These calculated values have been blurred a little, so none is exact

- α-Al2O3 (R-3c), carbon substituting for aluminum next to a missing oxygen atom: approximate HSE06 (remark: C_Al–v_O can rearrange into a lower defect) binding energy in the neutral charge state 2.52 eV
- bixbyite In2O3 (Ia-3), Ti on In's site next to a vacancy of In: approximate HSE06 E_B (neutral) 1.63 eV
- hexagonal BN, N_B substitution paired with a H atom at an interstitial site: approximate HSE06 (remark: the host may rearrange around N_B(-1)) binding energy of the complex formed via N_B(-1) + H_i(-1) → N_B–H_i(-2) 1.59 eV
- monoclinic HfO2, nearest-neighbor pair of lutetium in place of one hafnium atom and substitutional calcium on the hafnium sublattice: approximate HSE06 (remark: the host may rearrange around Ca_Hf–Lu_Hf(0); the host may rearrange around Ca_Hf–Lu_Hf(-1)) position of the 0/-1 level above the VBM 1.13 eV
- Hf0.5Zr0.5O2 in hafnia's polar orthorhombic form, with Hf and Zr in alternate (001) planes, F on the O site next to a Sr atom occupying a Hf site: approximate HSE06 binding energy (Fermi level at the conduction band's bottom) 0.21 eV
- C-type Y2O3, Hf on Y's site next to N on O's site: approximate HSE06 thermodynamic charge transition level (0/-1) from the valence band 5.54 eV
- wurtzite GaN, interstitial H and S at a site normally held by N side by side: approximate HSE06 stabilization energy of the pair in S_N(+1) + H_i(+1) → S_N–H_i(+2) -0.33 eV
- cuprite Cu2O, Zn on Cu's site next to Zn on Cu's site: approximate HSE06 +2/+1 level below the conduction band minimum 1.22 eV
- 4H-SiC, Cl on C's site next to interstitial C: approximate HSE06 (remark: Cl_C–C_i(+1) has rearranged away from the named sites) fixed-charge binding energy for Cl_C(+1) + C_i(0) → Cl_C–C_i(+1) 4.52 eV
- SiGe, ordered as zinc blende (the real alloy is random), complex of a vacant Si site and interstitial F: approximate HSE06 (remark: v_Si–F_i(0) can rearrange into a lower defect; F_i(+1) can rearrange into a lower defect; F_i can rearrange into a lower defect) binding energy of the complex formed via v_Si(-1) + F_i(+1) → v_Si–F_i(0) 1.73 eV
- diamond (C), Ge_C-Si_C pair: approximate HSE06 energy released by the reaction Ge_C(0) + Si_C(0) + h⁺ → Ge_C–Si_C(+1) -1.95 eV
- GaSb (F-43m), 0 state of interstitial He, zinc-blende: approximate r2SCAN migration enthalpy (in all three dimensions) 0.48 eV
- HfSiO4 (I41/amd), Ti interstitial in the +4 charge state, zircon-type: approximate r2SCAN (remark: r2SCAN's barrier changed by +0.55 eV from the smaller supercell to the larger, so it may not be converged in the cell's size) rate-limiting migration barrier (along [0 0 1]) 0.93 eV
- α-quartz GeO2 (P3121), complex of N at a site normally held by O and one Y atom in place of a host Ge atom at nearest-neighbour separation: approximate HSE06 (remark: N_O–Y_Ge can rearrange into a lower defect; the host may rearrange around N_O–Y_Ge(+1); Y_Ge can rearrange into a lower defect) reaction energy gain for N_O(+1) + Y_Ge(0) → N_O–Y_Ge(+1) 3.08 eV
- monoclinic ZrO2, nitrogen replacing an oxygen atom: approximate HSE06 (+4/+2) level measured from the valence band maximum 1.75 eV
- zircon, ZrSiO4, Zr vacancy: approximate HSE06 (remark: v_Zr(-4) may not be converged) thermodynamic -2/-4 level above the valence band 1.64 eV
- In0.5Ga0.5As, with In and Ga in alternate (001) planes (the real alloy is mostly random), P_As-V_As pair in the +1 charge state: approximate r2SCAN migration barrier (within the (0 0 1) plane) 2.91 eV
- beta-Si3N4, C in place of one Si atom next to a Mg_Si substitution: approximate HSE06 neutral binding energy 3.39 eV
- antiferrodistortive SrTiO3, substitutional iron on the titanium sublattice next to a vacant oxygen site: approximate HSE06 (remark: sensitive to the host's soft mode; the perfect host can distort, which the reference lacks) ε(+1/0) above the valence band maximum 2.23 eV
- quartz (SiO2) (P3221), C on Si's site: approximate HSE06 (remark: some electrons of C_Si(-2) may be the host's own; the host may rearrange around C_Si(-2)) transition level for 0/-2 relative to the VBM 7.89 eV
- TiO2 (P42/mnm), Co migration by the interstitial mechanism, rutile, charge +3: approximate HSE06 (remark: 1 of the search's elastic bands or relaxations gave no result, which could hide a lower path; The test that the top is a first-order saddle didn't settle; At the highest saddle the closed shell isn't the lowest electronic state; If the spin changes on the way, to 2 unpaired electrons, the barrier in r2SCAN could be as low as 1.09 eV; If the spin changes on the way, to 2 unpaired electrons, the barrier in HSE06 could be as low as 0.88 eV; If the spin changes on the way, to 4 unpaired electrons, the barrier in r2SCAN in the smaller cell could be as low as 1.37 eV) migration barrier (along [0 0 1]) 1.8 eV
- InGaZnO4 (P2/m), Li_Zn-F_i pair, an ordered alloy: approximate HSE06 (remark: Li_Zn–F_i can rearrange into a lower defect; F_i can rearrange into a lower defect) binding energy associated with Li_Zn(-1) + F_i(-1) → Li_Zn–F_i(-2) -0.25 eV
- zinc-blende GaAs (F-43m), substitutional Si on the As site and Mg substituting for Ga on neighbouring sites: approximate HSE06 E_C − ε(-1/-2) 0.85 eV
- rutile SnO2 (P42/mnm), nearest-neighbor pair of Nb replacing a Sn atom and a N_O substitution: approximate HSE06 transition level above valence band (+1/0) 1.42 eV
- wurtzite AlN, N vacancy beside S at a N site: approximate HSE06 -1/-2 charge-state transition energy above the VBM 5.41 eV
- rhombohedral LaAlO3, one Si atom in place of a host Al atom immediately neighbouring a single N atom replacing O: approximate HSE06 position of the +4/+1 level above the VBM 1.65 eV
- wurtzite BeO, F at a site normally held by O and substitutional F on the O site side by side: approximate HSE06 0/-2 ionization level above the VBM 7.94 eV
- diamond-cubic Ge (Fd-3m), B_Ge-Ga_Ge complex: approximate HSE06 binding energy for all-neutral constituents -0.13 eV
- Ga2O3 (C2/m), diffusing As interstitials in the +5 charge state, β-phase: approximate HSE06 (remark: r2SCAN's barrier changed by +0.31 eV from the smaller supercell to the larger, so it may not be converged in the cell's size; In r2SCAN a form with the displaced host atom further from the guest, or the host further rearranged, lies up to 0.4 eV below the lowest compact form) migration barrier (along [0 0 1]) 1.08 eV
- zinc-blende InP (F-43m), substitutional S on the P site in the first coordination shell of the Sn-on-In substitution: approximate HSE06 binding energy (positive if they attract) (between neutral defects) -0.24 eV
- diamond cubic Si, interstitial C atom immediately neighbouring the As-on-Si substitution: approximate HSE06 transition level above valence band (+1/0) 0.7 eV
- rhombohedral YOF, B(i) in charge state -1: approximate r2SCAN (remark: At the lowest form the closed shell isn't the lowest electronic state) rate-limiting migration barrier (within the (0 0 1) plane) 0.5 eV